Calculated results with some random noise added

[approximate HSE06] HfZrO4 (Pc), nearest-neighbour pair of the Y-on-Zr substitution and one H atom in an interstitial position, an ordered alloy: binding energy of the neutral pair = 4.96 eV
[approximate r2SCAN] silicon, N_Si–V_Si pair carrying total charge 0, unpaired electrons: 1 (remark: The program warned of excitonic_instability at the lowest form or on the highest hop, so an electronic state may not be the lowest): long-range migration barrier (in all three dimensions) = 2.84 eV